Estimates, from a fitted model

Table. ML-estimated band gap [electron-volts].
Lu0.67Dy0.33VO4, 3.63
TaTe5Cu, 0.39
Cs4K2V3PS12, 1.92
Ge0.3Ca0.7O, 3.46
ZnAl4Sb4S, 1.43
Al0.06Ga0.94As, 1.49
Ba4Gd3InAg4Se12, 1.95
YTbO3, 5.41